ML-DD-r2SCANH with spin-orbit coupling predicts that LaSb3Se6 (space group P21/m) has an Eg^dir − Eg (DD-r2SCANH) of 0.051 eV.